Estimated by a model fitted to DFT

ML-estimated HSE06 predicts that Sn on Al's site next to a vacancy of Al in wurtzite AlN (P63mc) (remark: shallow levels aren't counted) has a transition level above valence band (-1/-2) of 2.4 eV.